Estimates, from a fitted model

Table. ML-estimated thermal conductivity κ [W/(m K)].
Co2ZrO4 3.54
SrSnBi2S5 0.67
SrTa2Ni3O9 3.02
HoSbPd 2.68
Cu3Te4Pt 12.9
CuI0.92Br0.08 1.10
K3As2H7O10 1.21
NaTm(WO4)2 [C2/c] 2.76
As3O4F 2.08
AsBr3NO6F5 0.89
Sc2Ge2O7 (scandium pyrogermanate) [C2/m] 7.8
F0.9Cl0.1 1.52
BeZn4SeS4 4.03
H2B3SO3F3 [P21/c] 2.68
AgBSe2 1.03
Zr0.69Ti0.31CoSb 12.2
Ag3Br6Tb 0.280
LiY0.4Lu0.6F4 4.11
Mg2Ge0.87Si0.13 4.08
KFeSb 4.02
Sr2La6Hf6GeO25 1.87
Ag4AsRhS6 0.448
LiY0.87Lu0.13F4 4.75
KGa2AgS4 1.06
O0.1Te0.9 1.15
HLi2N 5.1
Na6HgS4 1.69
K9BiTe6 0.65
Cs3HoF6 0.98
Ba2FeMo0.27W0.73O6 2.12
Sr2GaSbO6 4.33
Zn0.28Mg0.72Se 4.35